ML-HSE06+SOC gives Hg0.625Cd0.375Se/In0.75Al0.1875Ga0.0625P on InP(001) a predicted band gap E$_{g}$ of the second layer of 1.66 eV.
ML-DFT-HSE06 predicts that Ba$_{4}$SbSe$_{2}$Br (I4/mmm) has a predicted smallest direct gap of 1.19 eV.
ML-r2SCAN shifted to the HSE06 gap predicts that CaSbAtO$_{5}$ (C2/c) has a zero-frequency electronic refractive index of 2.11.
ML-DFT-r2SCAN gives Sc$_{6}$CrSiS$_{7}$ (P$\bar{1}$) an elastic stiffness C11 of 144 GPa.
ML-DFT-r2SCAN gives Zr$_{3}$Pt$_{2}$PdHf$_{3}$ (P$\bar{6}$2m) an interband ε$_{2}$ at 1.25 eV of 31.9.
ML-r2SCAN+U predicts that Sn2NiMn(PO4)2 (P21/m) has a magnetization M of 0.000 Bohr magnetons per atom.
ML-r2SCAN+U gives NaMnGe$_{2}$O$_{6}$ (C2/c) a minimal lattice thermal conductivity (k$_{min}$) of 1.39 W/m·K.
ML-DFT-r2SCAN gives Sn5Sr2Ca (Pmc21) a magnetization M of 0.000 Bohr magnetons per atom.
ML-r2SCAN shifted to the HSE06 gap predicts that TmGaO3 (R-3c) has a refractive index at 589 nm for light polarized along c of 1.98.
ML-DFT-r2SCAN gives Sn$_{14}$H$_{6}$S$_{4}$O$_{7}$ (P2$_{1}$2$_{1}$2$_{1}$) a r2SCAN gap without SOC of 1.60 eV.
ML-DFT-r2SCAN gives Ti$_{6}$CoPd$_{5}$ (Cmmm) a ρλ along the worst axis of 16.1 ×10⁻¹⁶ Ω m².
ML-DFT-r2SCAN predicts that K$_{4}$Sc$_{2}$PdBr$_{2}$F$_{12}$ (I4/mmm) has an n-type DOS effective mass of 4.7 m_0.
ML-r2SCAN+U gives Mn$_{2}$ZrO$_{6}$ (C2/m) a volume dependence of the magnetic moment, ∂ln m/∂ln V of 0.46.
ML-DFT-r2SCAN predicts that B$_{2}$AsSb (I$\bar{4}$2d) has an elastic stiffness C12 of 63 GPa.
ML-DFT-r2SCAN gives La12GaB5 (Immm) a plasmonic figure of merit −ε′/ε″ at 633 nm of 0.28.
ML-r2SCAN+rVV10 gives RuNi2TeSe (Pnma) an interband ε$_{2}$ at 3 eV of 11.5.